Formula & Symmetry & Case & Functional & Remark & Result \\
\hline
tetragonal Co2Ta2ScGeC3 & P4/mmm, no. 123 & - & ML-r2SCAN & - & formation enthalpy -0.4 eV atom⁻¹ \\
orthorhombic MgCo2O4 (magnesium cobaltite) & Pbcn, no. 60 & (010) surface plane & ML-r2SCAN & - & valence band maximum below the vacuum level 5.0 eV \\
rhombohedral Al4Ru2Pt intermetallic & R-3m, no. 166 & - & ML-r2SCAN & - & K0 181 GPa \\
cubic dysprosium palladium germanide (DyPdGe) & F-43m, no. 216 & - & ML-r2SCAN & without LO-TO splitting & ω_max(Γ) 168 cm-1 \\
In0.375Al0.625N/Mg0.375Zn0.625O heterojunction, strained to GaN (0001) & - & - & ML-HSE06 + SOC & this method failed a lab check & conduction band offset of Mg0.375Zn0.625O with respect to In0.375Al0.625N 0.6 eV \\
orthorhombic gold bismuth oxide (Au4Bi2O5) & Pnna, no. 52 & (102) surface plane & ML-r2SCAN & - & E_surf 0.4 J m-2 \\
orthorhombic ZnMg3N2F2 & Imm2, no. 44 & - & ML-r²SCAN+rVV10 & - & estimated Eg 2.0 eV \\
BaAs2O6 & C2/c & Cr on As's site & ML-r²SCAN with HSE06 band edges & further charges may be stable & acceptor level (0/-) above Ev 3.3 eV \\